- NaLiCu10P34 [P-62c], (11-20) surface, from the bulk band edges: ML-hybrid DFT (HSE06) ionization potential 5.33 eV
- 1L MoTe₂/HfSiS interface: ML-r²SCAN+rVV10 unrelaxed separation energy per unit area 0.32 J/m^2
- RuSi [P2₁3, cubic], Cᵢ center: an ML model of the study of a defect (r²SCAN, against HSE06's band edges) (remark: further charges may be stable) mid-gap defect formation energy in the most favourable chemical-potential limit 4.32 eV
- Ir4Zn3Ga [I4/mmm]: ML-DFT (r2SCAN) shear modulus 105 GPa
- C15H18N4O3 [P21], (001) surface, from the bulk band edges: ML-hybrid DFT (HSE06) ionization potential 5.89 eV
- Ba₄Se(Se₂)₃ [P4mm, tetragonal]: ML-hybrid DFT (HSE06) predicted bandgap energy 1.48 eV
- BeUO₄(101̄2) [P3₁21, trigonal]: ML-DFT (r2SCAN) ionization potential 7.37 eV
- Mg₃VO₄ [P6₃/mmc, hexagonal]: ML-r²SCAN+U, with HSE06's ε∞ static k value 9.5
- Sr2ZrSnO6 [Cmm2], at 300 K: ML-DFT (r2SCAN) isotope-pure lattice thermal conductivity (LTC) 4.2 W m-1 K-1
- Ba₂Zn₅As₂O₁₂ [Pm, monoclinic]: ML-r²SCAN+rVV10 bulk modulus 95 GPa
- Fd-3m Co3O4(110) on Pnma YScO3(001): ML-r²SCAN+rVV10 with HSE06 band edges VBO (Co₃O₄ − YScO₃) 0.87 eV
- amorphous Sn46W28In26 oxide: ML-r²SCAN+rVV10 (remark: a learned potential made the glass) mass per unit volume 6.65 g/cm^3
- amorphous IGTO (Sn:Ga:In = 40:34:26): ML-r²SCAN+rVV10 (remark: a learned potential made the glass) per-atom formation energy -1.83 eV atom⁻¹
- amorphous Se-Ge-S (34 at.% Ge and 11 at.% S, balance Se): ML-r²SCAN+rVV10 (remark: a learned potential made the glass) mass per unit volume 3.95 g/cm^3
- Hf₂N₂Se [P6₃/mmc, hexagonal], Cr_Hf center, in the growth regime where the defect forms most readily: ML-r²SCAN with HSE06 band edges (remark: further charges may be stable) defect formation enthalpy with the Fermi energy at midgap 2.09 eV
- MnInBiSe₄ [P1̄, triclinic]: ML-hybrid DFT (HSE06) electronic part of the relative permittivity (εel) 9.1
- KIn3O5 [C2/m]: ML-hybrid DFT (HSE06) electronic part of the relative permittivity (εel) 3.60
- 1L phosphorene/Pt(111) interface: ML-r²SCAN+rVV10 with HSE06 band edges (remark: this method failed a lab check) electron Schottky barrier 0.37 eV
- RbNa₃O₂ [F4̄3m, cubic]: ML-r²SCAN+U shear modulus 20.8 GPa
- MgGeN₂ [Pna2₁, orthorhombic]: ML-DFT (r2SCAN) direction-averaged phonon thermal conductivity of the isotopically pure crystal at 300 K from the Boltzmann transport equation with r2SCAN 71 W m-1 K-1
- Al0.9375Ga0.0625Sb/AlSb on GaSb(001): ML-HSE06+SOC (remark: this method failed a lab check) CBO (AlSb − Al₀.₉₃₇₅Ga₀.₀₆₂₅Sb) 0.00 eV
- La₂MgGeRhAu [Cm, monoclinic]: ML-DFT (r2SCAN) intrinsic resistivity at 300 K 97 uOhm cm
- Y4PtAl3 [Pmm2]: ML-DFT (r2SCAN) intrinsic resistivity at 300 K 75 uOhm cm
- Sc₁₅Co₂Cu₃(0001) [P3̄, trigonal]: an ML model of the study of adsorption in HSE06+D4 (starting from r²SCAN's structures) HSE06+D4 adsorption energy of nitrogen -3.28 eV
- amorphous Te-Ga-S (31 at.% Ga and 14 at.% S, balance Te): ML-DFT (r2SCAN) (remark: a learned potential made the glass) εs 19.0
- Ru with Ta in solid solution (500 K): ML-DFT (r2SCAN) Gibbs free energy of grain boundary segregation -0.26 eV
- hexagonal NbN(101̄0)/cubic Cu₃TaS₄(100) stack: ML-r²SCAN+rVV10 (remark: this method failed a lab check) work of separation 0.76 J/m^2
- RuO2 on AlN(000-1): ML-r²SCAN with HSE06 band edges (remark: this method failed a lab check) electron Schottky barrier 4.11 eV
- SrHf₂Pb₁₅Se₂₁ [R3m, rhombohedral]: ML-r²SCAN+rVV10 formation enthalpy -0.85 eV atom⁻¹
- K3AgPu2O6 [Pa-3]: ML-r²SCAN+rVV10 CBM effective mass 9.2 m₀
- BaAl₂(Mo₂O₇)₂ [C2/c, monoclinic]: ML-r²SCAN+U and HSE06 static k value 10.3
- interface between Ti₃Ir and a-HfO₂: ML-DFT (r2SCAN) (remark: a learned potential made the glass; this method failed a lab check) effective work function 3.55 eV